Surrogate-model predictions

Calculations on P63/mmc Dy(0001) on Immm K2PtS2(001) with estimated r2SCAN+rVV10 (remark: this method failed a lab check: work of separation) yield an interface separation energy of 0.9 J/m².
Calculations on tetragonal AlInP2(001) [zincblende (100)]/rhombohedral NaLuS2(10-14) with estimated r2SCAN+rVV10 yield an interface separation energy of 0.92 J/m².
Calculations on trigonal Ta2C(01-11)/chalcopyrite CuInTe2(103) with estimated r2SCAN+rVV10 (remark: this method failed a lab check: work of separation) yield an interface separation energy of 2.07 J/m².
With estimated r2SCAN+rVV10, we obtain for the YSi(111)–Mo(110) interface (remark: this method has passed no lab check, and failed one on pairs that react) a work of interfacial separation per unit area of 3.25 J/m².
Calculations on orthorhombic CaZrO3(001)/cubic ZnSe(110) with estimated r2SCAN+rVV10 yield an interface separation energy of 0.99 J/m².
With estimated r2SCAN+rVV10, we obtain for tetragonal TaTe4(100)/orthorhombic SrCaGe(100) (remark: this method failed a lab check: work of separation) an interface separation energy of 1.46 J/m².
Calculations on Fm-3m Cu(111) on Pnma BaSi2O5(100) with estimated r2SCAN+rVV10 (remark: this method failed a lab check: work of separation) yield an interface separation energy of 0.36 J/m².
With estimated r2SCAN+rVV10, we obtain for P4/mmm MnGa(001) on Pm-3m NdZn(111) an interface separation energy of 2.88 J/m².
With estimated r2SCAN+rVV10, we obtain for pyrochlore Bi2Ru2O7(100)/cubic MgS(100) (remark: this method failed a lab check: work of separation) an interface separation energy of 1.01 J/m².
With estimated r2SCAN+rVV10, we obtain for hexagonal Sr(0001)/tetragonal TaO2(101) an interface separation energy of 1.53 J/m².
Calculations on hexagonal MnTe(0001)/monoclinic As2Te3(001) with estimated r2SCAN+rVV10 yield an interface separation energy of 0.45 J/m².
Calculations on trigonal TiSe2(0001)/cubic CaSe(100) with estimated r2SCAN+rVV10 (remark: this method failed a lab check: work of separation) yield an interface separation energy of 0.38 J/m².
With estimated r2SCAN+rVV10, we obtain for Pmc21 InGaN2(110) [wurtzite (10-10)] on Fm-3m ThO2(111) an interface separation energy of 1.05 J/m².
Calculations on hexagonal MoTe2(0001)/rhombohedral In6WO12(12-3-1) with estimated r2SCAN+rVV10 yield an interface separation energy of 0.42 J/m².
Calculations on hexagonal Ti2GaC(0001)/hexagonal Ru(10-11) with estimated r2SCAN+rVV10 yield an interface separation energy of 6 J/m².
With estimated r2SCAN+rVV10, we obtain for CsCl-type ThTe(110)/cubic Si(110) (remark: this method failed a lab check: work of separation) an interface separation energy of 2.26 J/m².
With estimated r2SCAN+rVV10, we obtain for α-Ta(110)/orthorhombic SrCaSi(001) (remark: this method failed a lab check: work of separation) an interface separation energy of 2.02 J/m².
With estimated r2SCAN+rVV10, we obtain for cubic LaMg2(100)/hexagonal LiPd(10-10) an interface separation energy of 2.78 J/m².
With estimated r2SCAN+rVV10, we obtain for tetragonal Hf2Ge(211)/cubic LaS(100) an interface separation energy of 1.54 J/m².
Calculations on trigonal TiSe2(0001)/hexagonal GaN(10-10) with estimated r2SCAN+rVV10 (remark: this method failed a lab check: work of separation) yield an interface separation energy of 0.52 J/m².
Calculations on hexagonal WN(10-12)/orthorhombic Ba2PdF6(100) with estimated r2SCAN+rVV10 (remark: this method failed a lab check: work of separation) yield an interface separation energy of 1.79 J/m².
Calculations on orthorhombic CaSO4(100)/tetragonal LuVO4(100) with estimated r2SCAN+rVV10 yield an interface separation energy of 1.25 J/m².
Calculations on the α-silicon nitride-structured Si3N4(10−10)–Pb(001) interface with estimated r2SCAN+rVV10 (remark: this method failed its lab check) yield a work of interfacial separation per unit area of 1.26 J/m².
With estimated r2SCAN+rVV10, we obtain for cubic ZnGa2O4(110)/orthorhombic Ag2SO4(011) an interface separation energy of 1.09 J/m².